gallium arsenide/InGaAs (18.75% In) heterojunction grown on InP(001) / ML-HSE06 with spin–orbit coupling (remark: this method failed a lab check) / valence band step from In0.1875Ga0.8125As to GaAs: 0.1 eV